Estimates from a network trained on simulations for materials that may not exist.

amorphous SiAlON (31.4 at.% Si, 6.9 at.% Al, 38.9 at.% O and 22.8 at.% N) / ML-DFT-r2SCAN (remark: a learned potential made the glass) / formation energy: -2.2 eV per atom
amorphous Ge18Si10S72 / ML-r2SCAN+D3 (remark: a learned potential made the glass) / formation energy: -0.3 eV per atom
amorphous Ge-S-Si (41 at.% S and 12 at.% Si, balance Ge) / ML-r2SCAN+D3 (remark: a learned potential made the glass) / formation energy: -0.2 eV per atom
amorphous S-Te-Se (32 at.% Te and 2 at.% Se, balance S) / ML-r2SCAN+D3 (remark: a learned potential made the glass) / formation energy: 0.1 eV per atom
amorphous GaTaON (37.4 at.% Ga, 4.6 at.% Ta, 38.9 at.% O and 19.1 at.% N) / ML-DFT-r2SCAN (remark: a learned potential made the glass) / formation energy: -1.8 eV per atom
amorphous S46Sr45La9 oxynitride with 40% N / ML-DFT-r2SCAN (remark: a learned potential made the glass) / formation energy: -2.2 eV per atom
amorphous Sr53Se47 oxynitride with 17% N / ML-DFT-r2SCAN (remark: a learned potential made the glass) / formation energy: -2.1 eV per atom
amorphous Te-Se-Ga (20 at.% Se and 8 at.% Ga, balance Te) / ML-r2SCAN+D3 (remark: a learned potential made the glass) / formation energy: 0.0 eV per atom
amorphous As76La24 oxide / ML-DFT-r2SCAN (remark: a learned potential made the glass) / formation energy: -2.2 eV per atom
amorphous Te-S-Sb (24 at.% S and 14 at.% Sb, balance Te) / ML-r2SCAN+D3 (remark: a learned potential made the glass) / formation energy: 0.0 eV per atom
amorphous aluminum scandium lanthanum magnesium oxide (Sc/(Al+Sc+La+Mg) = 0.21, La/(Al+Sc+La+Mg) = 0.12, Mg/(Al+Sc+La+Mg) = 0.03) / ML-DFT-r2SCAN (remark: a learned potential made the glass) / formation energy: -3.3 eV per atom
amorphous silicon magnesium lanthanum aluminum oxide (Mg/(Si+Mg+La+Al) = 0.17, La/(Si+Mg+La+Al) = 0.12, Al/(Si+Mg+La+Al) = 0.08) / ML-DFT-r2SCAN (remark: a learned potential made the glass) / formation energy: -3.0 eV per atom
amorphous Se-Te-As-Ge (29 at.% Te, 17 at.% As and 14 at.% Ge, balance Se) / ML-r2SCAN+D3 (remark: a learned potential made the glass) / formation energy: 0.0 eV per atom
amorphous TaSiTiScON (14.9 at.% Ta, 13.2 at.% Si, 3.8 at.% Ti, 2.8 at.% Sc, 45.1 at.% O and 20.2 at.% N) / ML-DFT-r2SCAN (remark: a learned potential made the glass) / formation energy: -2.3 eV per atom
amorphous Se-As (22 at.% As, balance Se) / ML-r2SCAN+D3 (remark: a learned potential made the glass) / formation energy: 0.0 eV per atom
amorphous Si84Sc16 oxynitride with 39% N / ML-DFT-r2SCAN (remark: a learned potential made the glass) / formation energy: -2.2 eV per atom